Machine-learning estimates, not calculations

Task: estimate the ML-estimated r2SCAN+rVV10 result for Cmcm Pd3S(001) on F-43m CdTe(110) (remark: this method failed a lab check: work of separation).
Answer: work of interfacial separation 1.42 J/m²

Q: What does ML-estimated r2SCAN+rVV10 give for P213 ZrOS(100) on F-43m BN(100)?
A: The work of interfacial separation is 2.17 J/m².

Q: What does ML-estimated r2SCAN+rVV10 give for β-W(111)/Cs2PtCl6(111) (remark: this method failed a lab check: work of separation)?
A: The work of interfacial separation is 1.65 J/m².

Task: estimate the ML-estimated r2SCAN+rVV10 result for Immm CsO(010) on P-3m1 CaCd2P2(0001).
Answer: work of interfacial separation 0.64 J/m²

Q: What does ML-estimated r2SCAN+rVV10 give for V(110)/MnTe(0001) (remark: this method failed a lab check: work of separation)?
A: The work of interfacial separation is 2 J/m².

Task: estimate the ML-estimated r2SCAN+rVV10 result for the B-terminated rhombohedral MoB2-structured MoB2(0001)–Rh(001) interface (remark: this method has passed no lab check, and failed one on pairs that react).
Answer: work of separation (WoS) 5.15 J/m²

Task: estimate the ML-estimated r2SCAN+rVV10 result for the In2O3(11−20) (corundum type)–Mo(110) interface (remark: this method failed a lab check: a work of adhesion's change between two substrates).
Answer: work of separation (WoS) 3.13 J/m²

Task: estimate the ML-estimated r2SCAN+rVV10 result for TbHg(100)/YZn(111).
Answer: work of interfacial separation 2.64 J/m²

Task: estimate the ML-estimated r2SCAN+rVV10 result for NiAs(10-10)/K(110).
Answer: work of interfacial separation 1.29 J/m²

Q: What does ML-estimated r2SCAN+rVV10 give for Fm-3m Pt(111) on Pm-3m ScPt3(100)?
A: The work of interfacial separation is 4.47 J/m².

Task: estimate the ML-estimated r2SCAN+rVV10 result for P42/mnm MoO2(101) on P6/mmm ThIr5(10-10).
Answer: work of interfacial separation 2.88 J/m²

Q: What does ML-estimated r2SCAN+rVV10 give for CoSn(20-21)/Lu(0001)?
A: The work of interfacial separation is 3.2 J/m².

Q: What does ML-estimated r2SCAN+rVV10 give for R-3c Zr3O(0001) on Fm-3m NaCl(110) (remark: this method failed a lab check: work of separation)?
A: The work of interfacial separation is 0.74 J/m².

Q: What does ML-estimated r2SCAN+rVV10 give for P63mc CdS(10-10) on Pnma BaCu2S2(100)?
A: The work of interfacial separation is 0.92 J/m².

Q: What does ML-estimated r2SCAN+rVV10 give for Nb3B2(100)/LaS(100)?
A: The work of interfacial separation is 1.84 J/m².

Q: What does ML-estimated r2SCAN+rVV10 give for Fm-3m NbC(100) on Fm-3m VN(100)?
A: The work of interfacial separation is 1.64 J/m².